# Learned estimates of DFT results for materials that may not exist (not first-principles results)

[ML-HSE06 hybrid DFT] ZnSm2BaSe5 (I4/mcm), barium antisite on the selenium site (remark: further charges may be stable; 4f levels left out): ε(0/1-) − Ev = 1.84 eV